Output of a DFT surrogate for possibly hypothetical materials

NbCoNi14Au14H16 (P4) by ML-r2SCAN => density 13 g/cc
GaBiEr (Pnma, no. 62) by ML-r2SCAN => imaginary part of the interband dielectric function at 1.25 eV 27
Al$_{2}$SiAs$_{2}$SeS$_{15}$ (Pc, no. 7) by ML-r2SCAN => m$_{e}$* along c 2.3 m_e
FeSbSe (P21/c) by ML-r²SCAN and r²SCAN+rVV10 => ε$_{ionic}$ 10